| Formula | Symmetry | System | Theory | Remark | Result |
|---|---|---|---|---|---|
| KScS2 | #166 | - | ML-HSE | - | optical dielectric constant 4.84 |
| a-Zr14.6Nb11.4Al6.5O67.5 | - | - | ML-r²SCAN | a learned potential made the glass | ε(0) 20.2 |
| CaB | #166 | - | ML-r2SCAN+rVV10 | - | formation energy -0.24 eV atom⁻¹ |
| ordered Cs0.5Rb0.5F | #12 | - | ML-r²SCAN | - | m_e* 0.46 mₑ |
| NaSc2Te4 | #10 | - | ML-GGA-PBEsol | - | intrinsic resistivity at 300 K 53 μΩ cm |
| a-Si0.8Sr0.2O1.8/3C-SiC insulator-semiconductor interface | - | - | ML-r2SCAN with hybrid band edges | a learned potential made the glass; this method failed a lab check | electron injection barrier 3.44 eV |
| CaV15F8N8(010) surface | #6 | - | ML-RPBE | - | DFT (RPBE) adsorption energy for C* 3.01 eV |
| Sr6SnO8 | Fm-3m | - | ML-HSE06 with spin-orbit coupling where it matters, over all directions | - | m_e* 0.42 mₑ |
| Sr7Zr5Si7Pd8 | #162 | - | ML-r²SCAN | without LO-TO splitting | maximum zone-center phonon frequency (no LO-TO splitting) 325 1/cm |
| Y6CrGe | #38 | - | ML-r²SCAN | - | shear modulus 29.2 GPa |
| monolayer BiOBr on MoSi2(110) | - | - | ML-r2SCAN+rVV10 with HSE06 band edges | this method failed a lab check | Schottky barrier to the conduction band -0.59 eV |
| Sr2Si2O5·3H2O | #155 | - | ML-HSE | - | predicted energy gap 6.19 eV |
| Cs4Os2OI10 | #61 | - | ML-HSE | - | predicted energy gap 1.34 eV |
| Gd(VO3)(OH)2 | #4 | - | ML-r2SCAN+rVV10 | without LO-TO splitting | maximum zone-center phonon frequency (no LO-TO splitting) 3558 1/cm |
| Ba3Ga3N5 | #2 | vacancy on the N sublattice (V_N) | ML-HSE | further charges may be stable | trap level E_t − E_v (+1/0) 2.18 eV |
| Be2GeSiBN5(13-1) surface | #5 | - | ML-r²SCAN | - | surface energy γ 2.57 J m⁻² |